Machine-learning estimates, not calculations

Within surrogate HSE, Ni diffusing interstitially in C1 Si1 in F-43m, no. 216 (3C, q=+2) is found to have a migration barrier of 2.86 eV.
Ta diffusing interstitially in CdTe (cadmium telluride) (q=+3) was studied in surrogate HSE, where its migration barrier equals 1.15 eV.